{"compound": "Cu2PSe4", "space_group": "I-42m", "method": "ML-r²SCAN", "estimated band gap [eV]": 0.00}
{"compound": "mercury(II) orthoborate", "space_group": "C2/c", "method": "ML-r²SCAN", "average electron effective mass [m0]": 0.79}
{"compound": "gadolinium tantalate (111̄) deposited on zirconium monosilicide (010), lattice match 3", "method": "ML-r2SCAN+rVV10", "remark": "this method failed a lab check", "interface separation energy [J/m2]": 1.21}
{"compound": "ZrHfNb2O6N2", "space_group": "P-1", "method": "ML-r²SCAN", "estimated band gap [eV]": 2.52}
{"compound": "amorphous SiO₂/HfO₂ stack with an oxide layer whose cations are 75% ytterbium and 25% carbon", "method": "ML-r²SCAN", "remark": "a learned potential made the glass; this method failed a lab check; the HfO2 is largely crystalline", "threshold voltage shift [V]": -0.264}
{"compound": "Rb₂BeTe₂", "space_group": "Ibam", "method": "ML-r2SCAN+rVV10", "average electron effective mass [m0]": 0.67}
{"compound": "ScMoFe₄", "space_group": "F4̄3m", "system": "Sc–Mo antisite pair, charge: 0", "method": "ML-r²SCAN", "ΔE for site exchange of a nearby atom pair [eV]": -0.06}
{"compound": "alumina(0001) (corundum structure)/palladium(001) interface", "method": "ML-r2SCAN+rVV10 with HSE06 band edges", "n-type SBH [eV]": 5.66}
{"compound": "Zn0.5625Mg0.4375Te/Al0.9375Ga0.0625Sb on ZnTe(001)", "method": "ML-HSE06+SOC", "remark": "this method failed a lab check", "valence band offset ΔEv (positive if lower in the second layer) [eV]": -0.74}
{"compound": "AlInP₂(112) [zincblende (110)]/cubic germanium telluride (111) interface", "method": "ML-r2SCAN+rVV10 with HSE06 band edges", "valence band offset ΔEv (positive if lower in the substrate) [eV]": -1.13}
{"compound": "P2O5", "space_group": "C2/c", "method": "ML-r²SCAN", "direction-averaged coefficient of linear thermal expansion (CLTE) at room temperature [10⁻⁶/K]": 5.6}
{"compound": "Cu₄U₃S₈", "space_group": "P4₃32", "method": "ML-r2SCAN+rVV10", "formation energy per atom [eV per atom]": -1.18}
{"compound": "MgHf₆N₈", "space_group": "Fm3̄m", "method": "ML-r²SCAN", "plasma frequency ωp [eV]": 4.86}
{"compound": "CaNb2Cr3NiO13", "space_group": "P1", "method": "ML-HSE", "estimated band gap [eV]": 1.92}
{"compound": "YGa₂(101̄1) on a cuprous chromite (11̄02) substrate", "method": "ML-r2SCAN+rVV10 with HSE06 band edges", "remark": "this method failed a lab check", "n-type SBH [eV]": 1.55}
{"compound": "melt-quenched amorphous ZrSiTiOx (Zr:Si:Ti = 39:37:24)", "method": "ML-r2SCAN+rVV10", "remark": "a learned potential made the glass", "density ρ [g/cm3]": 3.84}
{"compound": "hafnium silicate (100) (zircon structure)/titanium aluminide (101) interface", "method": "ML-r2SCAN+rVV10", "remark": "this method failed a lab check", "work of interfacial separation per unit area [J/m2]": 1.21}
{"compound": "Nb3Pb on InAlAs2(001)", "method": "ML-r²SCAN", "interface energy E_int [J/m2]": 0.37}
{"compound": "Mn3V3Mo2O12", "space_group": "Pmmm", "system": "at 300 K", "method": "ML-r2SCAN+U", "isotopically pure lattice thermal conductivity [W/m-K]": 6.2}
{"compound": "ScSb₉In₂", "space_group": "P4/mmm", "method": "ML-r²SCAN", "plasma frequency ωp [eV]": 5.09}
{"compound": "melt-quenched amorphous silicon lanthanum oxynitride (Si₀.₆₆La₀.₃₄O₀.₆₆₃N₀.₇₇₈)", "method": "ML-r2SCAN+rVV10", "remark": "a learned potential made the glass", "modulus of elasticity [GPa]": 115}
{"compound": "ordered SrHf₀.₅Ti₀.₅O₃", "space_group": "I4/m", "system": "(310)-oriented surface, from the bulk band edges", "method": "ML-r²SCAN", "E_vac − E_VBM [eV]": 6.41}
{"compound": "TaAg", "space_group": "Pm-3m", "system": "(110) surface", "method": "an ML model of the study of adsorption in HSE06 (starting from r2SCAN's structures)", "OH adsorption energy (HSE06) [eV]": -1.74}
{"compound": "zirconia with a crystalline Ru₃Ti metal gate, interfacial oxygen 2 nm⁻²", "method": "ML-r²SCAN", "remark": "a learned potential made the glass", "unrelaxed work of separation [J/m2]": 3.38}